Estimates, from a fitted model

Columns: ML-estimated Debye temperature [K]; ML-estimated fusion temperature [K]
Eu₂AlPd₂: 200 1241
Li₂Cr₂Ge₃Ru₂O₁₁: 500 1577
La₃Ni₂Br₀.₀₃B₁.₉₇N₂.₉: 320 1807
GaBMo [Cmcm, No. 63]: 560 1790
Ir2Pb2Se7: 180 1221
La3O0.3Ni1.59Sn7: 240 1340
lithium ytterbium sulfide (LiYbS₂): 300 1667
SmAsO: 310 1865
Rh₂Sc: 350 1933
Ga₀.₇₅Al₀.₂₅BSe: 370 1232
Lu₂CoPb₈ [P4/mmm, No. 123]: 130 853
GdAl3Ag: 350 1411
Mo₄.₇Mn₀.₃SiB₂: 520 2352
GaCuS₃Zn: 340 1445
Fe₈Ga₄Pr: 370 1442
BiHRh: 210 857